A fitted model's guesses for known or invented materials:

Calculations on (P₂O₅)₀.₅₆₉(Ga₂O₃)₀.₁₅₆(Na₂O)₀.₁₁(ZnO)₀.₁₆₅ glass with ML-r²SCAN+rVV10 (remark: a learned potential made the glass) yield a formation energy of -2.32 eV/atom.
With ML-r²SCAN, we obtain for a dilute Pd solute in Ti (P6₃/mmc) a heat of solution from its element of -0.73 eV.
Calculations on BaCr2O4 (Pbcn) with ML-r²SCAN+U yield a bulk modulus of 122 GPa.
Calculations on a dilute Ru solute in Rh (Fm3̄m) with ML-r²SCAN yield a heat of solution from its element of 0.11 eV.
Calculations on tetragonal AlInP₂(100) [zincblende (110)]/tetragonal strontium orthotitanate (001) with ML-r²SCAN+rVV10 with HSE06 band edges yield a valence offset (film less substrate) of 2.44 eV.
Calculations on cubic chromium nitride (100)/cubic tellurium(111), fit 4 with ML-r²SCAN+rVV10 with HSE06 band edges yield a valence offset (film less substrate) of -0.54 eV.
Calculations on P4/nmm HfSiS(001) on F-43m BAs(111)A, fit 2 with ML-r²SCAN+rVV10 with HSE06 band edges (remark: this method failed a lab check) yield an electron barrier of 1.32 eV.
Calculations on Be₁₈Ga₃CrO₂₄ (P3̄1m) with ML-HSE06, on the structure from r²SCAN+U yield an electronic permittivity of 3.18.
With ML-r²SCAN+rVV10, we obtain for 2H-AgAlO₂(101̄0) covered by tetragonal NbPd₃(001) (remark: this method failed a lab check) a work of separation of 2.42 J/m².
With ML-r²SCAN, we obtain for Si₀.₇₁Y₀.₂₉O₁.₁₉N₀.₄₄ glass (remark: a learned potential made the glass) a predicted gap with tail states of 3.70 eV.
Calculations on NaBi₂AlO₆ (R3) with ML-HSE yield a predicted band gap of 1.87 eV.
Calculations on amorphous SiO₂/HfO₂ with a mixed-oxide dipole layer (75% Ca, 25% Ge) with ML-r²SCAN (remark: a learned potential made the glass; this method failed a lab check; the HfO2 is largely crystalline) yield a threshold shift of -0.689 V.
With ML-r²SCAN+U+rVV10, we obtain for Cu2GeO3 (Pmmn) a static dielectric constant of 10.8.
Calculations on AgSbMo₂O₈ (C2/c) with ML-r²SCAN yield an electronic permittivity by r2SCAN of 5.68.
Calculations on VFeIrGa (F4̄3m) with ML-r²SCAN yield a resistivity at 300 K of 52 μΩ cm.
Calculations on Pd₂RhZn₃ (Cmmm) with ML-r²SCAN yield a plasma frequency of 5.33 eV.